ML-r²SCAN predicts that Sn₃Sr₂O₈ (space group R3̄m) has an electronic contribution to the dielectric constant from r2SCAN of 3.43.
ML-r²SCAN with HSE06 band edges predicts that ErAu on InAlP₂(110) (remark: this method failed a lab check; 4f levels left out) has an electron Schottky barrier of 0.88 eV.
ML-r²SCAN gives IrCo₃V₄ (space group Pmmm) an estimated bandgap of 0.00 eV.
ML-r²SCAN+rVV10 gives ScNi₂La₂ (space group Pbam) an estimated bandgap of 0.00 eV.